ML estimates for real and hypothetical materials:

1. (201)-oriented ordered AgIn₀.₅Ga₀.₅ surface (No. 198): ML-r²SCAN workfunction 4.24 eV
2. (100)-oriented Ag3 La4 Ti8 Zn7 surface (No. 129): ML-r²SCAN workfunction 3.54 eV
3. (10-10)-oriented Ca1 Ge2 Mn3 surface (No. 194): ML-r²SCAN workfunction 3.80 eV
4. MgTa2Ti10N11 (P63/mmc), (10-12) surface: ML-r²SCAN workfunction 3.61 eV
5. (0001)-oriented Al9 Mn4 surface (No. 194): ML-r²SCAN workfunction 4.17 eV
6. Ba2Si2In (P4/mbm), (201) surface: ML-r²SCAN workfunction 2.78 eV
7. (111)-oriented Ge1 La1 Rh1 surface (No. 14): ML-r²SCAN workfunction 3.35 eV
8. RhPtZn4 (C2/m), (51-1) surface: ML-r²SCAN workfunction 4.76 eV